Estimates for ideal, clean interfaces

surrogate r2SCAN+rVV10 run on hexagonal CdS(10-10) covered by cubic SrMg(100) (remark: this method failed a lab check: work of separation) finished: work of separation = 1.72 J/m^2
surrogate r2SCAN+rVV10 run on orthorhombic Ru5Si3(110) covered by tetragonal Pt2Si(101) finished: work of separation = 3.41 J/m^2
surrogate r2SCAN+rVV10 run on monoclinic Zn3Mo2O9(001) covered by cubic BeSe(110) finished: work of separation = 0.7 J/m^2
surrogate r2SCAN+rVV10 run on Ia-3 AgSbF6(110) on C2/c Bi2Se3O10(110) finished: work of separation = 0.4 J/m^2
surrogate r2SCAN+rVV10 run on hexagonal Ru(0001) covered by orthorhombic NiGe(001) finished: work of separation = 3.4 J/m^2
surrogate r2SCAN+rVV10 run on hexagonal WS2(0001) covered by rhombohedral GaF3(0001) finished: work of separation = 0.17 J/m^2
surrogate r2SCAN+rVV10 run on hexagonal AuSn(0001) covered by trigonal Ti2O(01-11) finished: work of separation = 2.66 J/m^2
surrogate r2SCAN+rVV10 run on C2/m TaTe2(20-1) on P-6m2 ZrTe(10-11) finished: work of separation = 1.26 J/m^2
surrogate r2SCAN+rVV10 run on Zn(0001)/MgSiN2(100) (remark: this method failed its lab check) finished: work of separation = 1.4 J/m^2
surrogate r2SCAN+rVV10 run on hexagonal Nb3S4(10-10) covered by trigonal ZrTe2(0001) finished: work of separation = 1.06 J/m^2
surrogate r2SCAN+rVV10 run on rhombohedral Ni3S2(10-11) covered by cubic PaAs(100) finished: work of separation = 2.39 J/m^2
surrogate r2SCAN+rVV10 run on orthorhombic CuTe(001) covered by orthorhombic TaNi3(010) finished: work of separation = 2.06 J/m^2
surrogate r2SCAN+rVV10 run on monoclinic MgWO4(110) covered by monoclinic LiTa3O8(110) finished: work of separation = 1.3 J/m^2
surrogate r2SCAN+rVV10 run on R-3m MoB2(10-14) on P6/mmm SrPd5(0001) finished: work of separation = 3.66 J/m^2
surrogate r2SCAN+rVV10 run on tetragonal K2PtCl4(201) covered by triclinic HfZrO4(101) [baddeleyite (-101)] finished: work of separation = 0.52 J/m^2
surrogate r2SCAN+rVV10 run on hexagonal AlB2(0001) covered by cubic ZrB12(111) finished: work of separation = 4.85 J/m^2
surrogate r2SCAN+rVV10 run on hexagonal Ni3N(11-21) covered by hexagonal NbSi2(0001) finished: work of separation = 4.17 J/m^2
surrogate r2SCAN+rVV10 run on hexagonal V2AlC(10-10) covered by hexagonal LaCu2(10-10) finished: work of separation = 2.23 J/m^2
surrogate r2SCAN+rVV10 run on P6/mmm TaB2(0001) on P63/mmc ZrNi3(0001) finished: work of separation = 4.97 J/m^2
surrogate r2SCAN+rVV10 run on tetragonal SrBr2(100) covered by monoclinic Ir4Si5(001) (remark: this method failed a lab check: work of separation) finished: work of separation = 0.65 J/m^2
surrogate r2SCAN+rVV10 run on orthorhombic BaCl2(001) covered by tetragonal TeO2(100) finished: work of separation = 0.74 J/m^2
surrogate r2SCAN+rVV10 run on hexagonal Y5Ge3(10-10) covered by hexagonal YCo5(11-21) finished: work of separation = 3.12 J/m^2
surrogate r2SCAN+rVV10 run on cubic NbO(110) covered by cubic Pd(100) finished: work of separation = 2.88 J/m^2
surrogate r2SCAN+rVV10 run on hexagonal BaAgSb(10-12) covered by orthorhombic Ti3B4(001) (remark: this method failed a lab check: work of separation) finished: work of separation = 1.57 J/m^2
surrogate r2SCAN+rVV10 run on cubic Cu(100) covered by hexagonal NiAs(10-11) finished: work of separation = 2.56 J/m^2
surrogate r2SCAN+rVV10 run on Im-3m Ta(110) on Pm-3m YPt3(100) finished: work of separation = 5.51 J/m^2
surrogate r2SCAN+rVV10 run on cubic LaTe(100) covered by cubic NdZn(100) finished: work of separation = 1.31 J/m^2
surrogate r2SCAN+rVV10 run on cubic Mg2Si(111) covered by tetragonal Cr5B3(001) (remark: this method failed a lab check: work of separation) finished: work of separation = 2.86 J/m^2
surrogate r2SCAN+rVV10 run on rhombohedral Ge4As2Te7(0001) covered by cubic HoTl(110) (remark: this method failed a lab check: work of separation) finished: work of separation = 1.25 J/m^2
surrogate r2SCAN+rVV10 run on P6/mmm ThIr5(10-10) on P312 SrGeTeO6(11-20) (remark: this method failed a lab check: work of separation) finished: work of separation = 3.56 J/m^2
surrogate r2SCAN+rVV10 run on cubic TbMg(110) covered by cubic NdZn(100) finished: work of separation = 1.91 J/m^2
surrogate r2SCAN+rVV10 run on Cmcm TiSi2(001) on Pnma Co2Si(100) finished: work of separation = 5.06 J/m^2